compound	theory	remark	predicted band gap energy by the Tauc method [eV]
amorphous tantalum-germanium-antimony-tellurium (30 at.% Ta, 25 at.% Ge, 5 at.% Sb and 40 at.% Te)	ML-r²SCAN with HSE06's shift	a learned potential made the glass; this method failed a lab check	1.4
amorphous Ge27Sb25Zn13Se35	ML-r²SCAN with HSE06's shift	a learned potential made the glass; this method failed a lab check	0.6
amorphous Ca₃₀.₉Bi₁₅.₂O₅₃.₈	ML-r²SCAN with HSE06's shift	a learned potential made the glass; this method failed a lab check	3.2
amorphous hafnium-germanium-sulfur (58 at.% Hf, 20 at.% Ge and 22 at.% S)	ML-r²SCAN with HSE06's shift	a learned potential made the glass; this method failed a lab check	2.8
amorphous zinc-selenium (13 at.% Zn and 87 at.% Se)	ML-r²SCAN with HSE06's shift	a learned potential made the glass; this method failed a lab check	1.4
amorphous Co45Sc36Ta19 oxide	ML-r²SCAN with HSE06's shift	a learned potential made the glass; this method failed a lab check	4.3
amorphous Ta67P20Si13 oxide	ML-r²SCAN with HSE06's shift	a learned potential made the glass; this method failed a lab check	4.8
amorphous La₃₁.₂Mg₁₁O₅₇.₈	ML-r²SCAN with HSE06's shift	a learned potential made the glass; this method failed a lab check	4.9